Neural-network predictions (not simulated directly):

According to ML-r²SCAN with HSE06 band edges, RhPb on O-terminated diamond(001) (remark: this method failed a lab check) has a Schottky barrier height for electrons of 2.99 eV. According to ML-DFT (r2SCAN), Y4CaGe3O13 (P321) (remark: without LO-TO splitting) has a maximum zone-center phonon frequency (no LO-TO splitting) of 826 1/cm. At the ML-DFT (PBEsol) level, YMnSi (P63/mmc) shows a ρ(300 K) of 88 μΩ·cm. According to ML-DFT (r2SCAN), BeSb on amorphous Al2O3 (remark: a learned potential made the glass; this method failed a lab check) has an effective workfunction Φ_eff of 3.87 eV. According to ML-r²SCAN with HSE06 band edges, Be replacing B (Be(B)) in KZn2BO3Cl2 (R32) (at the chemical potential limit most favorable to the defect) (remark: further charges may be stable) has a defect formation energy at mid-gap of 1.46 eV. According to an ML model of a learned potential, amorphous Te58Ge28Se9Sb5 has a density of 5.27 g cm⁻³. According to ML-DFT (r2SCAN), the (001) surface of BaRa3TiSi5O16 (P-1) has a γ_surf of 0.61 J m-2. At the ML-hybrid DFT (HSE06) level, a vacancy on the O sublattice (V(O)) in Cu2B2O3I2 (C2) (remark: further charges may be stable) shows a charge-state transition level (+/0) referenced to the VBM of 0.55 eV.